Estimated by a model fitted to DFT

Task: estimate the estimated r²SCAN+rVV10 result for the polar orthorhombic ZrO2(100)/CaSb2O6(10-12) interface.
Answer: ideal work of separation 2.11 J m-2

Task: estimate the estimated r²SCAN+rVV10 result for the TiRu(100)/BiTi8O7(010) interface.
Answer: ideal work of separation 3.59 J m-2

Q: What does estimated r²SCAN+rVV10 give for the WC(10-11)/ScS(100) interface?
A: The ideal work of separation is 2.79 J m-2.

Q: What does estimated r²SCAN+rVV10 give for the Ba3P4(010)/CuGaS2(101) interface?
A: The ideal work of separation is 0.94 J m-2.

Task: estimate the estimated r²SCAN+rVV10 result for Im-3m Mo(110) on Pnma YCrO3(001) (remark: this method failed a lab check: work of separation).
Answer: ideal work of separation 2.62 J m-2

Q: What does estimated r²SCAN+rVV10 give for the body-centered cubic W(110)/monoclinic Ga2O3(100) interface (remark: this method failed a lab check: work of separation)?
A: The ideal work of separation is 1.16 J m-2.

Q: What does estimated r²SCAN+rVV10 give for the Ca2PI(10-14)/InAs(110) interface?
A: The ideal work of separation is 0.69 J m-2.

Q: What does estimated r²SCAN+rVV10 give for the Nb3B2(111)/PtGe(101) interface?
A: The ideal work of separation is 3.81 J m-2.

Task: estimate the estimated r²SCAN+rVV10 result for Mg(0001) on an Y-ended aluminium diboride-structured YB2(11−21) substrate (remark: this method has passed no lab check, and failed one on pairs that react).
Answer: ideal work of separation 1.27 J m-2

Task: estimate the estimated r²SCAN+rVV10 result for the Mo(100)/Ti5Si3(10-10) interface.
Answer: ideal work of separation 5.03 J m-2

Task: estimate the estimated r²SCAN+rVV10 result for the V2AlC(0001)/Si2CN4(100) interface (remark: this method failed a lab check: work of separation).
Answer: ideal work of separation 2.97 J m-2

Task: estimate the estimated r²SCAN+rVV10 result for Pm-3m ScRh3(111) on R-3m PdCoO2(0001).
Answer: ideal work of separation 4.96 J m-2

Q: What does estimated r²SCAN+rVV10 give for the SrCuAs(10-10)/Cu2ZnGeTe4(001) interface?
A: The ideal work of separation is 1.35 J m-2.

Task: estimate the estimated r²SCAN+rVV10 result for the Cr3C(010)/Ta2Te3(20-1) interface.
Answer: ideal work of separation 2.05 J m-2

Task: estimate the estimated r²SCAN+rVV10 result for P21/c Pd7Se2(10-1) on Fm-3m SrO(100) (remark: this method failed a lab check: work of separation).
Answer: ideal work of separation 1.14 J m-2

Task: estimate the estimated r²SCAN+rVV10 result for the Ta2C(0001)/BeO(0001)A interface (remark: this method failed a lab check: work of separation).
Answer: ideal work of separation 3.18 J m-2

Q: What does estimated r²SCAN+rVV10 give for the Na2Te(111)/MgAl2Se4(0001) interface?
A: The ideal work of separation is 0.18 J m-2.

Task: estimate the estimated r²SCAN+rVV10 result for the LiPb(10-11)/HoRh(100) interface.
Answer: ideal work of separation 2.83 J m-2

Task: estimate the estimated r²SCAN+rVV10 result for P42/mnm MoO2(101) on P4/nmm LaCuOSe(100) (remark: this method failed a lab check: work of separation).
Answer: ideal work of separation 1.45 J m-2

Q: What does estimated r²SCAN+rVV10 give for P4/mmm CuAu(101) on Fm-3m BaO(100) (remark: this method failed a lab check: work of separation)?
A: The ideal work of separation is 0.76 J m-2.

Q: What does estimated r²SCAN+rVV10 give for the SrHfO3(010)/GaAs(110) interface?
A: The ideal work of separation is 0.85 J m-2.

Q: What does estimated r²SCAN+rVV10 give for the FeSn(20-21)/PdCoO2(01-12) interface?
A: The ideal work of separation is 1.93 J m-2.

Task: estimate the estimated r²SCAN+rVV10 result for Cmcm TiSi2(010) on P63/mmc Ru(10-11).
Answer: ideal work of separation 5.52 J m-2

Q: What does estimated r²SCAN+rVV10 give for the Bi2O2Se(112)/Cs2S(100) interface?
A: The ideal work of separation is 0.55 J m-2.

Q: What does estimated r²SCAN+rVV10 give for the InSb(100)/orthorhombic perovskite BaTiO3(100) interface?
A: The ideal work of separation is 0.72 J m-2.

Q: What does estimated r²SCAN+rVV10 give for the YZn(100)/ScS(100) interface?
A: The ideal work of separation is 1.95 J m-2.

Q: What does estimated r²SCAN+rVV10 give for Au(001) on an anti-CdI2-structured Nb2C(0001) substrate (remark: this method has passed no lab check, and failed one on pairs that react)?
A: The ideal work of separation is 4.22 J m-2.

Task: estimate the estimated r²SCAN+rVV10 result for the AlB2(10-11)/Ge2Sb2Te5(0001) interface (remark: this method failed a lab check: work of separation).
Answer: ideal work of separation 0.39 J m-2

Task: estimate the estimated r²SCAN+rVV10 result for Ga(010) on a lithiophosphate-structured Li3PO4(110) substrate (remark: this method failed a lab check: a work of adhesion's change between two substrates).
Answer: ideal work of separation 0.36 J m-2

Q: What does estimated r²SCAN+rVV10 give for the TaN(10-10) [P-6m2]/HoTl(100) interface?
A: The ideal work of separation is 3.03 J m-2.

Q: What does estimated r²SCAN+rVV10 give for the Th(111)/SiC(110) [F-43m] interface (remark: this method failed a lab check: work of separation)?
A: The ideal work of separation is 3.32 J m-2.

Task: estimate the estimated r²SCAN+rVV10 result for Pm-3m ScAl3(110) on Ima2 Sr2In2O5(100) (remark: this method failed a lab check: work of separation).
Answer: ideal work of separation 3.49 J m-2